Machine-learning estimates for materials that may not exist:

Calculations on a (110) slab of ordered AuBSe1.5S0.5 [C2] with ML-DFT-r2SCAN yield an ionization energy of 5.46 eV.
Calculations on a largely disordered Hf3Pd gate electrode on amorphous Al2O3, with 4.5 interfacial O atoms per nm² with ML-DFT-r2SCAN (remark: a learned potential made the glass; this method failed a lab check) yield an effective work function of the metal on the dielectric of 3.62 eV.
Calculations on SrYRh4 [F-43m] with ML-DFT-r2SCAN yield a plasma frequency of 4.49 eV.
With ML-r2SCAN+rVV10 with HSE06 band edges, we obtain for monoclinic Nb2O5 (001) grown on tetragonal ZnCN2 (100) an E_v(Nb2O5) - E_v(ZnCN2) of -1.48 eV.
Calculations on Ra3Mo2O9 [Cm] with ML-DFT-r2SCAN yield an effective mass of a hole (m*_h) of 7.2 m_0.
With ML-r2SCAN on a learned potential's paths, we obtain for oxygen diffusion via vacancies in Gd2SbO2 [I4/mmm] (path: the easiest) a migration energy of 0.85 eV.
With ML-r2SCAN on a learned potential's paths, we obtain for iron diffusion via vacancies in MnFeAl2 [Pmm2] (path: the easiest) a migration energy of 1.39 eV.
With ML-r2SCAN+rVV10 with HSE06 band edges, we obtain for tetragonal LaCuOS (001) grown on tetragonal InGaP2 (100) [zincblende (110)] an E_v(LaCuOS) - E_v(InGaP2) of 0.08 eV.